Task: estimate the ML-r2SCAN meta-GGA result for LiInRh4O8 (space group F-43m, No. 216).
Answer: highest polar longitudinal frequency 637 cm-1

Task: estimate the ML-r2SCAN+rVV10 shifted to the HSE06 gap result for RaIBr (space group Pnma).
Answer: onset of direct absorption at 1 per μm 5.2 eV

Task: estimate the ML-r2SCAN meta-GGA result for Al3BN4 (space group Cm, No. 8).
Answer: gap slope with pressure 27 meV/GPa

Task: estimate the ML-r2SCAN meta-GGA result for NiCo2Zn3 (space group P4/mmm, No. 123).
Answer: permittivity at 633 nm (ε1) -6

Q: What does ML-r2SCAN meta-GGA give for LiGa2TaN4 (space group Cc, No. 9)?
A: The cohesive energy is 5.1 eV/atom.

Q: What does ML-r2SCAN meta-GGA give for Y3AgSi2 (space group P-3m1, No. 164)?
A: The sunlight absorbed by an opaque piece is 49 %.

Task: estimate the ML-r2SCAN meta-GGA result for PdPtAgRh (space group R3m, No. 160).
Answer: states at Fermi level with spin-orbit coupling 1.0 per eV per atom

Task: estimate the ML-r2SCAN meta-GGA result for TeVNi (space group Amm2).
Answer: states at Fermi level with spin-orbit coupling 0.49 per eV per atom

Q: What does ML-r2SCAN+rVV10 and r2SCAN give for As2SO6 (space group P21212, No. 18)?
A: The largest shear thickness coupling k2 is 2 %.

Q: What does ML-r2SCAN meta-GGA give for ZrVIrRh (space group Pmmm)?
A: The Poisson ratio is 0.32.

Task: estimate the ML-r2SCAN meta-GGA result for La8Mn2Si (space group C2/m, No. 12).
Answer: colour CIELAB (L*) 83

Q: What does ML-r2SCAN+rVV10 give for K(110) on a B-terminated aluminium diboride-type ScB2(0001) substrate?
A: The spacing is 2.4 Å.